Rough figures, taken from calculations and perturbed at random.

For reference, the approximate r²SCAN+rVV10 with HSE06 band edges hole barrier height for the Pd4S(100)/BaSrTi2O6(100) [perovskite (110)] interface (remark: this method failed a lab check: a barrier's change between two metals on one substrate) is about 3.05 eV.
We consider the Fe4N(100)/Bi2GeO5(100) interface (remark: this method failed a lab check: a barrier's change between two metals on one substrate), for which the approximate r²SCAN+rVV10 with HSE06 band edges hole barrier height is 2.4 eV.
Method: approximate r²SCAN with hybrid band edges; property: VBM of the semiconductor relative to the insulator; structure: the interface between a-Al0.5Sm0.5O1.09N0.27 and Si (remark: a learned potential made the glass; this method failed its lab check; 4f levels left out); value: about 1.88 eV.
For the Nb2Se3(10-1)/Ca3SnO(110) interface (remark: this method failed a lab check: a barrier's change between two metals on one substrate), the hole barrier height at the approximate r²SCAN+rVV10 with HSE06 band edges level of theory is -0.15 eV.
If approximate r²SCAN with hybrid band edges is used for amorphous Hf0.7Ta0.3O1.31N0.56 on monolayer MoS2 (remark: a learned potential made the glass; this method failed its lab check), the resulting VBM of the semiconductor relative to the insulator is about 0.40 eV.
For Pd(100)/BiOCl monolayer (remark: this method failed a lab check: a barrier's change between two contacts, against spectra), we find the approximate r²SCAN+rVV10 with HSE06 band edges hole barrier height to be 3.9 eV.
[approximate r²SCAN+rVV10 with HSE06 band edges] The hole barrier height for the Ti3SiC2(0001)/GdVO4(110) interface (remark: this method failed a lab check: a barrier's change between two metals on one substrate; 4f levels left out) is about 4.1 eV.
In the approximate r²SCAN with HSE06 band edges description of a GdSi2/Si(001) stack, with Ti segregated at the interface (remark: this method failed its lab check; 4f levels left out), the hole barrier height is 0.80 eV.
The predicted hole barrier height for crystalline Nb3ZrC4 on amorphous ZrO2 with 2 O/nm² between them (remark: a learned potential made the glass; doubtful), using approximate r²SCAN with HSE06 band edges, is 4.18 eV.
According to approximate r²SCAN+rVV10 with HSE06 band edges, the hole barrier height for the TiSb2(110)/AlN(11-20) interface (remark: this method failed a lab check: a barrier's change between two metals on one substrate) equals about 2.7 eV.
Evaluating the hole barrier height for a Nb3Au/Ge(110) stack (remark: this method failed its lab check) with approximate r²SCAN with HSE06 band edges gives 0.28 eV.
The predicted hole barrier height for BeIr on amorphous ZrO2 (remark: a learned potential made the glass; doubtful), using approximate r²SCAN with HSE06 band edges, is about 3.18 eV.
According to approximate r²SCAN+rVV10 with HSE06 band edges, the hole barrier height for P42/mnm MoO2(100) on P42/mnm MgTa2O6(101) (remark: this method failed a lab check: a barrier's change between two metals on one substrate) equals about 3.43 eV.
[approximate r²SCAN with HSE06 band edges] The hole barrier height for a Mo/InGaAs2(110) stack (remark: this method failed a lab check: a barrier's change between two contacts on one III–V crystal; this method failed a lab check: a barrier's change between two nitrides or other such compounds on Si or Ge) is about 0.38 eV.
Note on P63/mmc Tm(0001) on P-3m1 Sm2O2Se(01-11) (remark: this method failed a lab check: a barrier's change between two metals on one substrate; 4f levels left out): hole barrier height with approximate r²SCAN+rVV10 with HSE06 band edges is about 2.59 eV.
In the case of Pnma Ni2Ge(100) on P21/m ZrSe3(001) (remark: this method failed a lab check: a barrier's change between two metals on one substrate), the hole barrier height from approximate r²SCAN+rVV10 with HSE06 band edges is about 1.0 eV.
